Surrogate-model predictions

When Mo on Al's site next to interstitial C in alpha-Al2O3 [R-3c] is calculated with ML-hybrid DFT (HSE06) (remark: shallow levels aren't counted), the charge-state transition level (+7/+6) referenced to the VBM is 0.6 eV.
We ran ML-hybrid DFT (HSE06) on the Be(i)-La(Hf) complex in monoclinic hafnia (remark: shallow levels aren't counted) and found that its charge-state transition level (+2/+1) referenced to the VBM is 0.33 eV.
When the Sc(Zr)-In(Zr) complex in monoclinic zirconium dioxide is calculated with surrogate hybrid DFT (HSE06) (remark: shallow levels aren't counted), the charge-state transition level (0/−2) referenced to the VBM is 1.17 eV.